compound	space group	functional	remark	result
ZrBa2O4	C2/m, monoclinic	ML-DFT-r2SCAN	-	electronic dielectric permittivity ε_el (r2SCAN meta-GGA) 4.0
a-Ti0.6La0.4O1.1N0.47/GaN interface	-	ML-r2SCAN with hybrid band edges	a learned potential made the glass; this method failed a lab check	electron injection barrier 0.7 eV
I4/mmm Mn2Au(110) on P212121 BaSiO3(001)	-	ML-r2SCAN+rVV10	this method failed a lab check	work of separation 0.8 J/m²
PdCu/H-terminated diamond(110) interface	-	ML-DFT-r2SCAN	-	energy per unit interface area 0.5 J/m²
Na6BaSn2O6	R-3	ML-DFT-r2SCAN	-	shear modulus 25 GPa
In0.9375Ga0.0625As0.5P0.4375Sb0.0625–In0.75Al0.25As0.875Sb0.125 heterointerface (substrate: InAs(001))	-	ML-HSE06 with spin–orbit coupling	this method failed a lab check	conduction band discontinuity ΔE_c (positive if higher in In0.75Al0.25As0.875Sb0.125) 0.1 eV
Zr(0001) on a SrZrN2(10-14) substrate	-	ML-r2SCAN+rVV10	this method failed a lab check	work of separation 2.1 J/m²
Ni2FeMo	I-4m2, tetragonal	ML-DFT-r2SCAN	-	free-carrier plasma frequency 4.0 eV